Estimates for ideal, clean interfaces

P6/mmm TiB2(10-11) on P21/m TaSe3(001) by surrogate r2SCAN+rVV10 → work of separation W_sep 1.42 J m-2
orthorhombic Pb3O4 (100) covered by cubic Mo3Si (110) by surrogate r2SCAN+rVV10 (remark: this method failed a lab check: work of separation) → work of separation W_sep 3.21 J m-2
interface between Rh (001) and Sr-terminated SrVO3 (001) (cubic perovskite structure) by surrogate r2SCAN+rVV10 (remark: this method has passed no lab check, and failed one on pairs that react) → work of separation W_sep 1.43 J m-2
cubic PdAs2 (111) covered by hexagonal Hf3Al3C5 (0001) by surrogate r2SCAN+rVV10 → work of separation W_sep 2.8 J m-2
tetragonal TiAl3 (001) covered by W (110) (Im-3m) by surrogate r2SCAN+rVV10 → work of separation W_sep 5.29 J m-2
interface between Os (0001) and HfC (001) (rock salt structure) by surrogate r2SCAN+rVV10 (remark: this method has passed no lab check, and failed one on pairs that react) → work of separation W_sep 3.42 J m-2
tetragonal SrMoO4 (001) covered by tetragonal ThOS (001) by surrogate r2SCAN+rVV10 → work of separation W_sep 1.04 J m-2
cubic SrTiO3 (100) covered by orthorhombic ScSi (001) by surrogate r2SCAN+rVV10 (remark: this method failed a lab check: work of separation) → work of separation W_sep 1.55 J m-2
orthorhombic Ag3Sn (001) covered by tetragonal Y2BiO2 (001) by surrogate r2SCAN+rVV10 → work of separation W_sep 2.26 J m-2
C2/m Nb6C5(021) on R-3m Ba2PCl(0001) by surrogate r2SCAN+rVV10 (remark: this method failed a lab check: work of separation) → work of separation W_sep 0.8 J m-2
cubic CuAu3 (100) covered by hexagonal BaAg5 (10-10) by surrogate r2SCAN+rVV10 → work of separation W_sep 2.14 J m-2
cubic ThTe (110) covered by hexagonal Ti3AlC2 (0001) by surrogate r2SCAN+rVV10 → work of separation W_sep 2.62 J m-2
cubic LaMg3 (100) covered by cubic Al (100) by surrogate r2SCAN+rVV10 → work of separation W_sep 1.82 J m-2
cubic GaN (110) covered by cubic SnTe (100) by surrogate r2SCAN+rVV10 → work of separation W_sep 1.08 J m-2
cubic SrMnO3 (100) covered by cubic TiIr3 (100) by surrogate r2SCAN+rVV10 (remark: this method failed a lab check: work of separation) → work of separation W_sep 4.11 J m-2
rhombohedral RbHoSe2 (0001) covered by hexagonal Ru7B3 (0001) by surrogate r2SCAN+rVV10 (remark: this method failed a lab check: work of separation) → work of separation W_sep 0.56 J m-2